Surrogate-model predictions

compound & method & W$_{sep}$ [J/m^2] \\
\hline
TiSi(001)/MoP(0001) interface & ML-r2SCAN+rVV10 & 4.36 \\
PtSn(10$\bar{1}$0)/SrRuO$_3$(010) interface & ML-r2SCAN+rVV10 & 1.49 \\